Estimates, from a fitted model

# ML-estimated formation enthalpy [eV/atom]
CoCd: 0.12
Li6In4Se9: -1.03
Y4In2Mo2O15: -2.88
Y2PdBr6Cl4: -1.60
Co4Ge5: -0.18
Ge2Li6O7: -2.27
CaMgAs2O7: -2.29
Cr2Na2S7: -0.83